Rough figures, taken from calculations and perturbed at random

We ran approximate HSE on S on O's site next to W on Hf's site in monoclinic HfO2 (P21/c) (remark: S_O–W_Hf(+6) may not be converged; the host may rearrange around S_O–W_Hf(+6); a level of S_O–W_Hf may be missing) and found that its (6+/4+) level relative to the valence band maximum is 0.71 eV.